Estimates for ideal, clean interfaces

Within estimated r2SCAN+rVV10, P63mc BeO(10-10) on Fm-3m CaTe(100) is found to have a work of separation (WoS) of 0.97 J m-2.
Within estimated r2SCAN+rVV10, MAX-phase Ti₂GaN (0001) on NaCl-type HoS (100) is found to have a work of separation (WoS) of 2.29 J m-2.
monoclinic Ta₂O₅ (100) on perovskite GdGaO₃ (110) was studied in estimated r2SCAN+rVV10, where its work of separation (WoS) equals 2.1 J m-2.
P4/nmm TaMoN(001) on Pnma TiB(210) was studied in estimated r2SCAN+rVV10, where its work of separation (WoS) equals 3.85 J m-2.
Within estimated r2SCAN+rVV10, tetragonal Ta₂Ni (211) on fcc Pd (110) is found to have a work of separation (WoS) of 5.67 J m-2.
Within estimated r2SCAN+rVV10, orthorhombic Y₃Ge₄ (001) on cubic SrMg (100) is found to have a work of separation (WoS) of 1.72 J m-2.
Within estimated r2SCAN+rVV10, orthorhombic RuB₂ (110) on cubic ZrRh₃ (110) is found to have a work of separation (WoS) of 4.79 J m-2.
I4/mmm TaNi2(110) on Im-3m Fe(100) was studied in estimated r2SCAN+rVV10, where its work of separation (WoS) equals 4.36 J m-2.